Approximate values from a learned model for possibly hypothetical materials (not calculations):

PbSn₄O₉ (#5) by ML-r2SCAN → Debye temperature 380 K